Machine-learning estimates, not calculations

- R-3 NaBiO3(0001) on P63mc BeO(0001)A: ML-estimated r²SCAN+rVV10 work of separation 1.47 J/m2
- Ir₄Si₅(001) [P2₁/m]/Ba₂ZnO₃(001) [C2/c]: ML-estimated r²SCAN+rVV10 (remark: this method failed a lab check: work of separation) work of separation 1.92 J/m2
- ScAl₃(100) [Pm-3m]/TiRu(100) [Pm-3m]: ML-estimated r²SCAN+rVV10 work of separation 5.04 J/m2
- LaTaO₄(100) [P2₁/c]/RbCaF₃(110) [Pm-3m]: ML-estimated r²SCAN+rVV10 work of separation 0.82 J/m2
- TaB₂(10-12) [P6/mmm]/RbHoSe₂(10-14) [R-3m]: ML-estimated r²SCAN+rVV10 (remark: this method failed a lab check: work of separation) work of separation 1.27 J/m2
- P-3m1 AgScSe2(0001) on P-6m2 InSe(0001): ML-estimated r²SCAN+rVV10 work of separation 0.56 J/m2
- ErSb(100) [Fm-3m]/TaNi₃(010) [Pmmn]: ML-estimated r²SCAN+rVV10 work of separation 3.33 J/m2
- PdCoO₂(01-15) [R-3m]/LaCuO₂(01-12) [R-3m]: ML-estimated r²SCAN+rVV10 (remark: this method failed a lab check: work of separation) work of separation 1.25 J/m2
- P63/mmc Mg(10-10) on F-43m ZnSe(111)B: ML-estimated r²SCAN+rVV10 (remark: this method failed a lab check: work of separation) work of separation 1.06 J/m2
- Ni₃Sn₄(001) [C2/m]/CuAlO₂(01-12) [R-3m]: ML-estimated r²SCAN+rVV10 (remark: this method failed a lab check: work of separation) work of separation 0.9 J/m2
- P3121 GaPO4(10-12) on I4/mmm Na4OI2(001): ML-estimated r²SCAN+rVV10 work of separation 0.61 J/m2
- SrHg(111) [Pm-3m]/HfRu(100) [Pm-3m]: ML-estimated r²SCAN+rVV10 work of separation 2.52 J/m2
- SrS(100) [Fm-3m]/KAs(001) [P2₁2₁2₁]: ML-estimated r²SCAN+rVV10 work of separation 0.28 J/m2
- P3121 IrGe4(10-10) on Pm-3m TiRe(100): ML-estimated r²SCAN+rVV10 work of separation 4.16 J/m2
- Be(0001)/ε-TaN-structured TaN(11−20) stack: ML-estimated r²SCAN+rVV10 (remark: this method has passed no lab check, and failed one on pairs that react) work of separation 1.95 J/m2
- V₃B₂(201) [P4/mbm]/Ta₂Se₃(10-1) [P2₁/m]: ML-estimated r²SCAN+rVV10 work of separation 1.68 J/m2